Surrogate-model predictions

surrogate r²SCAN gives migration of the Zr interstitial in cuprite copper(I) oxide (Pn-3m, #224) (net charge +4) a migration barrier of 1.05 eV.
ML-predicted HSE predicts that migration of the Ru interstitial in monoclinic hafnia (P21/c, #14) (net charge 0) has a migration barrier of 2.67 eV.
surrogate HSE gives the (Sc_Ga–O_i) defect complex in InGaZnO4 (IGZO) (P2/m, #10) (ordered arrangement of the alloy atoms) an E_bind (energy released on pairing) for p-type limit, EF = Ev of 0.56 eV.
ML-HSE predicts that the (F_C–Li_i) defect complex in 4H-silicon carbide (remark: shallow levels aren't counted) has a (+/2+) thermodynamic transition level above the valence band edge of 2.01 eV.
surrogate HSE gives N on O's site next to P on O's site in wurtzite BeO (P63mc) (remark: shallow levels aren't counted) a (+/2+) thermodynamic transition level above the valence band edge of 2.06 eV.
estimated HSE gives Cu on Mo's site next to Nb on Mo's site in 2H-MoS2 (P63/mmc) (remark: shallow levels aren't counted) a (3-/2-) thermodynamic transition level above the valence band edge of 1.18 eV.
ML-predicted HSE predicts that Na on Zr's site next to Nb on Zr's site in monoclinic ZrO2 (P21/c) has an E_bind (energy released on pairing) for neutral pair from neutral constituents of 4 eV.
surrogate HSE gives the (In_La–Si_La) defect complex in hexagonal lanthana (P-3m1, #164) (remark: shallow levels aren't counted) a (3-/-) thermodynamic transition level below the conduction band edge of 0.54 eV.
estimated HSE gives the (Nb_Al–Cu_i) defect complex in corundum (aluminum oxide) (remark: shallow levels aren't counted) a (+/2+) thermodynamic transition level below the conduction band edge of 3.74 eV.
ML-estimated HSE predicts that the (As_C–In_C) defect complex in cubic diamond (carbon) has an E_bind (energy released on pairing) for (As_C–In_C)^{+} formed from As_C^{+} + In_C^{0} of -0.63 eV.
surrogate HSE gives Cu migration by the interstitial mechanism in HfZrO4 (Pc) (ordered ferroelectric, charge 0) a migration barrier of 1.19 eV.
estimated HSE predicts that the (Y_In–K_i) defect complex in bixbyite indium(III) oxide has an E_bind (energy released on pairing) for (Y_In–K_i)^{+} formed from Y_In^{0} + K_i^{+} of 0.06 eV.